{"formula": "amorphous Ta46Te42Si12 oxide", "xc": "ML-r²SCAN+rVV10", "remark": "a learned potential made the glass", "E_form [eV/atom]": -2.27}
{"formula": "monoclinic Ta5Nb4Ag2", "sg": "C2/m, No. 12", "xc": "ML-r2SCAN", "plasma frequency [eV]": 3.98}
{"formula": "BaMg4Te5", "sg": "I4/mmm", "xc": "ML-r²SCAN+rVV10", "predicted band gap [eV]": 0.95}
{"formula": "CsCl-type NdZn (110) on top of α-ThSiO4 (110)", "xc": "ML-r²SCAN+rVV10", "remark": "this method failed a lab check", "work of separation [J/m2]": 1.33}
{"formula": "BaZr0.75Ti0.25O3/NaSbO3 on SrZr0.25Ti0.75O3(001)", "xc": "an ML model of a dielectric-dependent hybrid + spin-orbit coupling", "remark": "this method failed a lab check", "CBO (second layer relative to the first layer) [eV]": -1.92}
{"formula": "tetragonal VMo4Ge3", "sg": "I4/mcm, No. 140", "xc": "ML-r2SCAN", "predicted band gap [eV]": 0.00}
{"formula": "ML WSSe (Se side down) supported on Ti2CCl2", "xc": "ML-r²SCAN+rVV10 with HSE06 band edges", "remark": "this method failed a lab check", "electron injection barrier [eV]": 1.45}
{"formula": "orthorhombic Ca5Fe6Te14(110)", "sg": "Cmc2_1, No. 36", "xc": "ML-r2SCAN", "specific surface energy [J/m2]": 0.26}
{"formula": "tetragonal Hf3TiCu2(110)", "sg": "P4mm, No. 99", "xc": "an ML model of the study of adsorption in HSE06+D4 (starting from r²SCAN's structures)", "HSE06-D4 adsorption energy of OH [eV]": -2.56}
{"formula": "tetragonal Sb5Pd5Te2", "sg": "P-4m2, No. 115", "xc": "ML-r2SCAN", "bulk modulus B [GPa]": 91}
{"formula": "Ni53Ir30P14Ta3 glass", "xc": "ML-r2SCAN", "remark": "a learned potential made the glass; the modulus is about 15% above a fully relaxed glass's", "Young's modulus [GPa]": 138}
{"formula": "tetragonal Li4OBr2", "sg": "I4/mmm, No. 139", "xc": "ML-r2SCAN", "electron band mass [m_0]": 0.43}